Estimates from a network trained on simulations for real and hypothetical materials.

amorphous SiO2/HfO2 with an oxide layer of 75% W and 25% Rb by ML-DFT (r2SCAN) (remark: a learned potential made the glass; this method failed a lab check; the HfO2 is largely crystalline) => threshold voltage shift -0.877 V
amorphous SiO$_{2}$/HfO$_{2}$ gate stack with 75% Ta–25% Ac oxide dipole layer by ML-DFT (r2SCAN) (remark: a learned potential made the glass; this method failed a lab check; the HfO2 is largely crystalline) => threshold voltage shift -0.271 V
amorphous SiO$_{2}$/HfO$_{2}$ gate stack with 75% La–25% Ac oxide dipole layer by ML-DFT (r2SCAN) (remark: a learned potential made the glass; this method failed a lab check; the HfO2 is largely crystalline) => threshold voltage shift -0.637 V
amorphous SiO$_{2}$/HfO$_{2}$ gate stack with 75% Pr–25% Pm oxide dipole layer by ML-DFT (r2SCAN) (remark: a learned potential made the glass; this method failed a lab check; the HfO2 is largely crystalline) => threshold voltage shift -0.602 V
amorphous SiO$_{2}$/HfO$_{2}$ gate stack with 75% Zr–25% P oxide dipole layer by ML-DFT (r2SCAN) (remark: a learned potential made the glass; this method failed a lab check; the HfO2 is largely crystalline) => threshold voltage shift -0.179 V
amorphous SiO2/HfO2 with an oxide layer of 50% Be and 50% Mo by ML-DFT (r2SCAN) (remark: a learned potential made the glass; this method failed a lab check; the HfO2 is largely crystalline) => threshold voltage shift -0.020 V
amorphous SiO$_{2}$/HfO$_{2}$ gate stack with 75% Al–25% Tl oxide dipole layer by ML-DFT (r2SCAN) (remark: a learned potential made the glass; this method failed a lab check; the HfO2 is largely crystalline) => threshold voltage shift -0.313 V
amorphous SiO$_{2}$/HfO$_{2}$ gate stack with 75% Yb–25% Sr oxide dipole layer by ML-DFT (r2SCAN) (remark: a learned potential made the glass; this method failed a lab check; the HfO2 is largely crystalline) => threshold voltage shift -0.528 V
amorphous SiO$_{2}$/HfO$_{2}$ gate stack with 75% Lu–25% Yb oxide dipole layer by ML-DFT (r2SCAN) (remark: a learned potential made the glass; this method failed a lab check; the HfO2 is largely crystalline) => threshold voltage shift -0.256 V
amorphous SiO2/HfO2 with an oxide layer of 75% In and 25% Ti by ML-DFT (r2SCAN) (remark: a learned potential made the glass; this method failed a lab check; the HfO2 is largely crystalline) => threshold voltage shift -0.111 V
amorphous SiO$_{2}$/HfO$_{2}$ gate stack with 50% Li–50% P oxide dipole layer by ML-DFT (r2SCAN) (remark: a learned potential made the glass; this method failed a lab check; the HfO2 is largely crystalline) => threshold voltage shift -0.735 V
amorphous SiO2/HfO2 with an oxide layer of 75% V and 25% Sm by ML-DFT (r2SCAN) (remark: a learned potential made the glass; this method failed a lab check; the HfO2 is largely crystalline) => threshold voltage shift -0.259 V